Estimated by a model fitted to DFT

According to ML-HSE06, Be on Hf's site next to Nb on Hf's site in monoclinic HfO2 [P21/c] (remark: shallow levels aren't counted) has a transition level above valence band (+2/+1) of 0.51 eV.
According to surrogate HSE06, Cr in an interstitial position next to substitutional N on the O site in alpha-quartz SiO₂ [P3₂21, no. 154] (remark: shallow levels aren't counted) has a transition level above valence band (0/-1) of 6.32 eV.
According to ML-predicted HSE06, Cu in an interstitial position next to substitutional Al on the Ga site in hexagonal GaN (remark: shallow levels aren't counted) has a transition level above valence band (+2/+1) of 0.58 eV.
At the ML-HSE06 level, a vacancy on the N sublattice next to substitutional Ge on the B site in c-BN (remark: shallow levels aren't counted) shows a transition level above valence band (-1/-2) of 5.05 eV.